Machine-learning estimates, not calculations

Formula; Functional; Work of separation [J/m²]
RbLaSe₂ (101̄4)/AlP (110) interface; ML-predicted r2SCAN+rVV10; 0.46